Surrogate-model predictions

ML-r2SCAN+rVV10 run on Fm-3m Pd(100) on Imma BaAg2(011) finished: work of separation = 2.62 J/m²
ML-r2SCAN+rVV10 run on I41/amd YSi2(101) on Pm-3m ScRh3(100) finished: work of separation = 5.12 J/m²
ML-r2SCAN+rVV10 run on MoTe2(0001) [P63/mmc]/Sr2Ge(001) [Pnma] stack finished: work of separation = 0.65 J/m²
ML-r2SCAN+rVV10 run on RbI(100) [Fm-3m]/GeAsSe(001) [Pnna] stack finished: work of separation = 0.23 J/m²